Estimated by a model fitted to DFT

formula; theory; remark; result
NbRh3(110) (Pm-3m) on a PrAlO3(10-14) (R-3c) substrate; estimated r2SCAN+rVV10; this method failed a lab check: work of separation; interface separation energy 2.1 J m-2
ScF3(110) (Pm-3m) on a Ba3As2O8(01-12) (R-3m) substrate; estimated r2SCAN+rVV10; -; interface separation energy 1.2 J m-2
P63/mmc Tl(0001) on 4H SiC(0001)A; estimated r2SCAN+rVV10; this method failed a lab check: work of separation; interface separation energy 1.9 J m-2
PdP2O6(010) (Pmna) on a Ca2SiO4(100) (Pnma) substrate; estimated r2SCAN+rVV10; -; interface separation energy 0.5 J m-2
Ti2AlN(10-10) (P63/mmc) on a Na(110) (Im-3m) substrate; estimated r2SCAN+rVV10; -; interface separation energy 0.8 J m-2
Nb(110)/Ti-terminated tetragonal perovskite-structured PbTiO3(100); estimated r2SCAN+rVV10; this method failed a lab check: a work of adhesion's change between two substrates; work of interfacial separation per unit area 2.5 J m-2
CuAu(101) on MoC(10−10) (tungsten carbide structure); estimated r2SCAN+rVV10; this method has passed no lab check, and failed one on pairs that react; work of interfacial separation per unit area 2.9 J m-2
I4/mmm Pt2Si(112) on I-42d CdSiAs2(110); estimated r2SCAN+rVV10; this method failed a lab check: work of separation; interface separation energy 1.9 J m-2